## Ni$_{4}$CaO$_{8}$ (No. 166), neutral O vacancy defect, O-rich growth conditions
ML-r²SCAN+U results
formation energy: 1.3 eV

## α-AlAsO$_{4}$(01$\bar{1}$2) with a tetragonal AgInSe$_{2}$(101) overlayer
ML-r²SCAN+rVV10 with HSE06 band edges results
valence offset (film less substrate): 3.6 eV

## Na$_{2}$Pd$_{3}$S$_{2}$ (No. 166), (0001)-oriented surface
ML-RPBE results
surface energy: 0.2 J/m²

## KTaO3/PbZr0.75Sn0.25O3 on KTaO3(001)
an ML model of a dielectric-dependent hybrid + SOC results
remark: this method failed a lab check
electron barrier from the first layer into the second: 0.2 eV

## 1L-MoS$_{2}$/NbSe$_{2}$
ML-r²SCAN+rVV10 results
unrelaxed work of separation: 0.3 J/m²

## RuAl(110) on In2O3(0001) (corundum structure)
ML-r²SCAN+rVV10 with HSE06 band edges results
electron barrier: -0.5 eV

## TaCrLaO$_{6}$ (No. 163)
ML-r²SCAN+U results
bulk modulus: 149 GPa

## 1L-PtS$_{2}$/Sn(101)
ML-r²SCAN+rVV10 with HSE06 band edges results
remark: this method failed a lab check
electron barrier: 0.8 eV

## Fe$_{5}$LiSe$_{8}$ (No. 81)
ML-r²SCAN results
predicted band gap: 0.7 eV

## YLa$_{3}$O$_{6}$ (No. 148)
ML-r²SCAN results
remark: without LO-TO splitting
highest zone-center phonon: 562 cm⁻¹

## Al$_{2}$TeSCl$_{2}$ (No. 8)
ML-HSE results
predicted band gap: 3.4 eV

## YAl$_{3}$B$_{4}$Mo$_{3}$O$_{21}$ (No. 155)
ML-HSE results
predicted band gap: 4.8 eV

## melt-quenched amorphous La$_{0.56}$Si$_{0.4}$Y$_{0.04}$O$_{x}$
ML-r²SCAN results
remark: a learned potential made the glass
formation energy: -3.4 eV/atom

## Cs4RbReO6 (C2/m), (10-1) surface
ML-RPBE results
adsorption energy of Cl by RPBE: -0.8 eV

## AlBiO$_{3}$ (No. 148), (11$\bar{2}$0)-oriented surface, from the bulk band edges
ML-HSE results
ionization energy: 6.8 eV

## Pd$_{2}$CeB$_{2}$ (No. 70), B vacancy ($\mathrm{Vac_{B}}$) diffusion, path: the easiest
ML-r²SCAN on a learned potential's paths results
migration barrier: 1.9 eV